Estimated by a model fitted to DFT

Crystal	Theory	Remark	Interface separation energy [J/m²]
hexagonal YSi2 (11-20) on an orthorhombic CrB (111) substrate	ML-estimated r²SCAN+rVV10	-	2.7
cubic LaRh2 (111) on a trigonal GaPO4 (10-10) substrate	ML-estimated r²SCAN+rVV10	this method failed a lab check: work of separation	1.6
cubic TbAs (100) on a tetragonal CuGaSe2 (110) substrate	ML-estimated r²SCAN+rVV10	this method failed a lab check: work of separation	0.7
cubic Cu (110) on a tetragonal BaHI (001) substrate	ML-estimated r²SCAN+rVV10	this method failed a lab check: work of separation	0.5
tetragonal IrO2 (101) on an orthorhombic InGaN2 (100) [wurtzite (11-20)] substrate	ML-estimated r²SCAN+rVV10	this method failed a lab check: work of separation	2.3
rhombohedral KYS2 (10-14) on a hexagonal MoSe2 (0001) substrate	ML-estimated r²SCAN+rVV10	-	0.3
Im-3m Fe(100) on I4/mcm Ba3TiS5(001)	ML-estimated r²SCAN+rVV10	this method failed a lab check: work of separation	0.6
cubic TaIr3 (100) on a cubic Ag (111) substrate	ML-estimated r²SCAN+rVV10	-	3.4